Estimates from a network trained on simulations (not first-principles results).

ML-r²SCAN+rVV10 gives RbLi2VS4 [Ama2, no. 40] a volume per atom of 24.1 Å³ per atom.
ML-r2SCAN gives ordered Sr0.5Ca1.5Sc2O5 [Pbca, no. 61] a volume per atom of 12.8 Å³ per atom.